Machine-learning estimates, not calculations

Within ML-DFT-HSE06, F_C–S_Si in 4H-SiC is found to have a binding energy (positive if they attract) (Fermi level at the conduction band's bottom) of 2.99 eV.
A vacancy of O next to a vacancy of Zr in monoclinic ZrO2 (P21/c) was studied in ML-predicted DFT-HSE06, where its binding energy (positive if they attract) (v_O(+2) + v_Zr(-2) → v_O–v_Zr(0)) equals 2.3 eV.
Within ML-DFT-HSE06, K_i–Ni_i in diamond cubic Si (Fd-3m) is found to have a binding energy (positive if they attract) (Fermi level at the conduction band's bottom) of 0.04 eV.
Interstitial Fe next to interstitial H in zinc-blende SiGe (F-43m) (an ordered alloy) was studied in ML-predicted DFT-HSE06, where its binding energy (positive if they attract) (Fe_i(+1) + H_i(-1) → Fe_i–H_i(0)) equals 0.95 eV.
Within ML-estimated DFT-HSE06, Cd_Ga–Ni_i in zinc-blende GaAs (F-43m) (remark: shallow levels aren't counted) is found to have a transition level below conduction band (+1/0) of 0.99 eV.
Vanadium hopping between interstitial positions in cuprite Cu2O (Pn-3m) (q = +2) was studied in ML-DFT-r2SCAN, where its migration barrier equals 0.76 eV.
In_Ga–Mo_Ga in beta-Ga2O3 was studied in ML-predicted DFT-HSE06, where its binding energy (positive if they attract) (Fermi level at the conduction band's bottom) equals 0 eV.
Sn_Ga–Mn_i in wurtzite GaN was studied in estimated DFT-HSE06 (remark: shallow levels aren't counted), where its transition level above valence band (+1/0) equals 3.1 eV.